# Output of a DFT surrogate

With ML-r2SCAN+rVV10, we obtain for glassy (ZrO$_2$)$_{0.516}$(Al$_2$O$_3$)$_{0.195}$(TiO$_2$)$_{0.226}$(B$_2$O$_3$)$_{0.063}$ (remark: a learned potential made the glass) a mass density ρ$_m$ of 4.3 g/cm3.

Calculations on amorphous Zn68Ge15Al11Si6 oxide with ML-r2SCAN+rVV10 (remark: a learned potential made the glass) yield a mass density ρ$_m$ of 4.8 g/cm3.

Calculations on glassy (HfO$_2$)$_{0.824}$(Y$_2$O$_3$)$_{0.129}$(Al$_2$O$_3$)$_{0.047}$ with ML-r2SCAN+rVV10 (remark: a learned potential made the glass) yield a mass density ρ$_m$ of 8.2 g/cm3.

Calculations on amorphous Si84Li12B4 oxide with ML-r2SCAN+rVV10 (remark: a learned potential made the glass) yield a mass density ρ$_m$ of 2.2 g/cm3.